ML-r²SCAN+D3 predicts that a-S-Ga (25 at.% Ga, balance S) (remark: a learned potential made the glass) has a formation energy of -0.31 eV/atom.

ML-r²SCAN+rVV10 with HSE06 band edges predicts that the CuZn(110)/CdF2(111) interface has an electron injection barrier of 0.43 eV.

ML-r²SCAN+rVV10 gives Fm-3m CaTe(100) on P63/mmc Tb(0001) (remark: this method failed a lab check) an interfacial work of separation of 1.21 J/m^2.

ML-r2SCAN gives BaBiO(YO3) [C2/m] a mh* of 2.33 m0.

ML-r²SCAN+D3 predicts that amorphous As11Ge8Te57Se24 (remark: a learned potential made the glass) has an estimated energy gap excluding band tails of 1.09 eV.

ML-r2SCAN gives CaLa14Zn3Ni14Pd7 [R3] a shear modulus μ of 19.7 GPa.

ML-r2SCAN gives strontium tin oxide (Sr3Sn2O7) [Cc] an estimated energy band gap of 3.02 eV.

ML-r2SCAN gives the (100) face of barium yttrium iridium oxide (Ba2YIrO6) [P2_1/c] a specific surface energy of 1.26 J/m^2.